ML estimates for known or invented materials:

Calculations on PdAuSb2 [P4/mmm] with ML-DFT (r2SCAN) yield a universal anisotropy index of 3.

Calculations on a-Nb-Se-Ge-Ni (32 at.% Se, 15 at.% Ge and 12 at.% Ni, balance Nb) with ML-r²SCAN+rVV10 (remark: a learned potential made the glass) yield a mean coordination of 8.

Calculations on substitutional zinc on the indium site (Zn_In) in rhombohedral In2O3 [R-3c, rhombohedral] (Δμ at the growth limit of lowest defect ΔHf) with ML-r²SCAN with HSE06 band edges (remark: further charges may be stable) yield a formation energy with Fermi level at valence band top (charge -1) of 3.3 eV.

With ML-r²SCAN shifted to the HSE06 gap, we obtain for tetragonal AlMgLaCuO5 [P4mm, tetragonal] a direct absorption at 589 nm of 0 per μm.

With ML-r²SCAN+rVV10, we obtain for tetragonal Ba2GaBi2 [P4/mbm, tetragonal] an absorption of a small sphere in water (400 to 700 nm) of 14 μm²/μm³.

Calculations on monoclinic V2(CO4)3 [C2/c, monoclinic] with ML-r²SCAN+U shifted to the HSE06 gap yield a birefringence at long wavelengths of 0.25.

Calculations on tetragonal La3Pd2Cu4 [P4/nmm, tetragonal] with ML-DFT (r2SCAN) yield an interband ε2 (5 eV) of 6.2.

Calculations on cubic Zn3CdTe4 [P-43m, cubic] with ML-r²SCAN+rVV10 yield an elastic constant (C44) of 29 GPa.

Calculations on hexagonal La2TlBiSe6 [P6_3/mmc, hexagonal] with ML-r²SCAN+SOC yield a conduction spin splitting coefficient α of 0.000 eV Å.

Calculations on tetragonal MnCrTe2Pd14Rh14 [P4/mmm, tetragonal] with ML-DFT (r2SCAN) yield a lowest plasma frequency of 3.0 eV.

Calculations on Ge2MnRh4Sb3 [P-4m2] with ML-DFT (r2SCAN) yield a spin polarisation at Fermi level of 5 %.

With ML-r²SCAN+rVV10, we obtain for ZrP2O8 [Cm] an estimated gap slope with log volume of 0.7 eV.